formula & space group & theory & widest phonon gap [cm-1] \\
\hline
GaAlTe₃ & P2₁2₁2₁, no. 19 & ML-r2SCAN+rVV10 & 68 \\
Rb₂FeU₃O₁₁ & R3̄c, no. 167 & ML-r2SCAN+U & 48 \\